{"compound": "Ta2C on a c-BN(001) substrate", "method": "ML-DFT (r2SCAN)", "interface energy [J m⁻²]": 3.90}
{"compound": "Sc5Si3 on an AlGaN2(10-10) substrate", "method": "ML-DFT (r2SCAN)", "interface energy [J m⁻²]": -0.23}
{"compound": "LaSn3 on an InGaP2(110) substrate", "method": "ML-DFT (r2SCAN)", "interface energy [J m⁻²]": 0.15}
{"compound": "Fe3Pt on N-terminated diamond(111)", "method": "ML-DFT (r2SCAN)", "interface energy [J m⁻²]": 5.07}
{"compound": "Hf5Si3 on a ZnS(110) substrate", "method": "ML-DFT (r2SCAN)", "interface energy [J m⁻²]": 0.21}
{"compound": "Lu3Si5 on an AlGaAs2(001) substrate", "method": "ML-DFT (r2SCAN)", "interface energy [J m⁻²]": 0.09}
{"compound": "Y2C on an InGaAs2(001) substrate", "method": "ML-DFT (r2SCAN)", "interface energy [J m⁻²]": -2.07}
{"compound": "MgAu on a GaSb(001) substrate", "method": "ML-DFT (r2SCAN)", "interface energy [J m⁻²]": 0.61}
{"compound": "VRh3 on a β-Ga2O3(001) substrate", "method": "ML-DFT (r2SCAN)", "interface energy [J m⁻²]": 1.80}
{"compound": "Be5Au on a diamond(001) substrate", "method": "ML-DFT (r2SCAN)", "interface energy [J m⁻²]": 2.90}
{"compound": "NiB on BAs(001)", "method": "ML-DFT (r2SCAN)", "interface energy [J m⁻²]": 1.16}
{"compound": "Pt2Te3 on a CdS(0001) substrate", "method": "ML-DFT (r2SCAN)", "interface energy [J m⁻²]": 0.64}
{"compound": "TaSn2 on a GaAs(110) substrate", "method": "ML-DFT (r2SCAN)", "interface energy [J m⁻²]": 0.89}
{"compound": "CaSi on an AlGaN2(0001) substrate", "method": "ML-DFT (r2SCAN)", "interface energy [J m⁻²]": 0.96}
{"compound": "Ta2Co on α-Ga2O3(0001)", "method": "ML-DFT (r2SCAN)", "interface energy [J m⁻²]": -1.70}
{"compound": "SnP3 on a c-BN(001) substrate", "method": "ML-DFT (r2SCAN)", "interface energy [J m⁻²]": 4.10}